| Compound | Symmetry | System | Theory | Remark | Result |
|---|---|---|---|---|---|
| AuSn(10-11) (P6_3/mmc) deposited on K2HgO2(001) (I4/mmm) | - | - | ML-r2SCAN+rVV10 | this method failed a lab check | ideal work of separation (W_sep) 0.52 J m-2 |
| rhombohedral Ti4SbAs3O16 | R3m | - | ML-r²SCAN | - | low-frequency dielectric constant 22.3 |
| AlP/Ga0.5625Al0.4375As, coherently strained to (001)-oriented GaAs | - | - | ML-HSE06 with spin–orbit coupling | this method failed a lab check | valence band offset ΔEv (positive if lower in Al0.4375Ga0.5625As) -0.68 eV |
| orthorhombic RhSbS3 | Pnma | As dopant on a S site | ML-r2SCAN with HSE06 band edges | further charges may be stable | (+/0) charge transition level above the VBM 0.13 eV |
| orthorhombic AlTiTa10C12 | Pmm2 | - | ML-PBEsol | - | K0 321 GPa |
| monoclinic Ti4Mg3PCN | Pm | - | ML-PBEsol | - | shear modulus of elasticity 60 GPa |
| monoclinic S2Pd2Ag3 | C2/m | - | ML-r²SCAN | - | shear modulus of elasticity 18.7 GPa |
| amorphous (B2O3)0.548(WO3)0.302(SiO2)0.111(P2O5)0.04 | - | - | ML-r2SCAN+rVV10 | a learned potential made the glass | density 3.09 g cm⁻³ |
| monoclinic Cu3ZrSi2(2 0 -1) surface | C2/m | - | ML-r²SCAN | - | r²SCAN ΔE_ads(F) -1.61 eV |
| amorphous (TiO2)0.795(Al2O3)0.205 | - | - | ML-r2SCAN+rVV10 | a learned potential made the glass | density 3.71 g cm⁻³ |
| amorphous Ta0.6Si0.4O2.03N0.18 | - | - | ML-r²SCAN | a learned potential made the glass | predicted E_gap (incl. tail states) 3.19 eV |
| orthorhombic Ga8Al2Cs7P17 | P2_12_12_1 | temperature: 300 | ML-r²SCAN | - | direction-averaged phonon thermal conductivity of the isotopically pure crystal at room temperature from the Boltzmann transport equation with r2SCAN 1.20 W/mK |
| amorphous Al45Ta33Sb22 oxide | - | - | ML-r²SCAN | a learned potential made the glass | predicted E_gap (incl. tail states) 3.55 eV |
| a-HfSiO4/crystalline Hf3W interface | - | - | ML-r²SCAN | a learned potential made the glass; this method failed a lab check | Φm,eff 3.93 eV |
| Ba3As2O8(01-12) (R-3m)/AlInP2(100) (P-4m2) [zincblende (110)] interface | - | - | ML-r2SCAN+rVV10 with HSE06 band edges | - | valence band offset ΔEv (positive if lower in AlInP2) -3.19 eV |
| cubic ScLu3O6 | Ia-3 | neutral missing O atom, at the O-rich extreme | ML-r²SCAN | - | energy of formation 7.00 eV |